ML-r2SCAN+rVV10 with HSE06 band edges gives Ba(110) bonded to CaTiO<sub>3</sub>(100) an electron barrier of -0.03 eV.
ML-r2SCAN+rVV10 with HSE06 band edges predicts that Al(111) on Nb2O5(100) (B-type pentoxide structure) has an electron barrier of 0.34 eV.
ML-r2SCAN+rVV10 with HSE06 band edges gives Ca(111) bonded to LaInO<sub>3</sub>(100) an electron barrier of 0.64 eV.
ML-r2SCAN+rVV10 with HSE06 band edges gives CuAu(101) bonded to LaGaO<sub>3</sub>(120) an electron barrier of 2.69 eV.
ML-r2SCAN+rVV10 with HSE06 band edges predicts that Pb(111) bonded to Zr-terminated SrZrO<sub>3</sub>(101) has an electron barrier of 1.98 eV.
ML-r2SCAN+rVV10 with HSE06 band edges gives Hf(0001) bonded to LiAlO<sub>2</sub>(100) an electron barrier of 1.78 eV.
ML-r2SCAN+rVV10 with HSE06 band edges predicts that Ru(0001) bonded to Si-terminated La<sub>2</sub>SiO<sub>5</sub>(010) has an electron barrier of 2.34 eV.
ML-r2SCAN+rVV10 with HSE06 band edges predicts that Ga(010) bonded to Y<sub>2</sub>O<sub>3</sub>(110) has an electron barrier of 2.03 eV.
ML-r2SCAN+rVV10 with HSE06 band edges gives Zn(0001) bonded to KCl(110) an electron barrier of 2.80 eV.
ML-r2SCAN+rVV10 with HSE06 band edges predicts that CuZn(110) bonded to CaMoO<sub>4</sub>(001) has an electron barrier of 0.60 eV.
ML-r2SCAN+rVV10 with HSE06 band edges predicts that CuZn(110) bonded to CeO<sub>2</sub>(110) has an electron barrier of 0.89 eV.
ML-r2SCAN+rVV10 with HSE06 band edges predicts that Zn(0001) bonded to Sc<sub>2</sub>O<sub>3</sub>(110) has an electron barrier of 2.10 eV.